Estimated by a model fitted to DFT

{"compound": "diamond cubic Si", "system": "Te_Si substitution paired with interstitial Na", "method": "ML-estimated HSE06", "binding energy (attraction positive) for Te_Si(+2) + Na_i(+1) → Te_Si–Na_i(+3) [eV]": -0.74}
{"compound": "wurtzite AlN", "system": "nearest-neighbour pair of In on the Al sublattice and Si on the Al sublattice", "method": "estimated HSE06", "pair binding energy at total charge +1 [eV]": 0.07}
{"compound": "La2O3", "system": "Cd on interstitial sites in charge state +2, hexagonal", "method": "ML-r2SCAN", "hopping barrier for long-range diffusion [eV]": 0.68}
{"compound": "CaF2", "system": "diffusing Ga interstitials [+3], fluorite-type", "method": "estimated HSE06", "migration barrier [eV]": 1.87}
{"compound": "diamond-cubic Ge", "space_group": "Fd-3m", "system": "Zn at a site normally held by Ge and substitutional Zn on the Ge site on neighbouring sites", "method": "estimated HSE06", "remark": "shallow levels aren't counted", "ε(-1/-2) above the valence band maximum [eV]": 0.15}
{"compound": "β-Si3N4", "system": "interstitial Be atom directly beside a single O interstitial", "method": "ML-HSE06", "binding energy (positive if they attract) (Fermi level at the conduction band's bottom) [eV]": 0.12}
{"compound": "cubic CeO2", "system": "Na_Ce-Ta_Ce complex", "method": "estimated HSE06", "binding energy (positive if they attract) (Na_Ce(-3) + Ta_Ce(+1) → Na_Ce–Ta_Ce(-2)) [eV]": 0.8}
{"compound": "bulk 2H-MoS2", "system": "nearest-neighbor pair of a Cu interstitial and a V_S vacancy", "method": "estimated HSE06", "binding energy when E_F lies at the valence band's top [eV]": 0.87}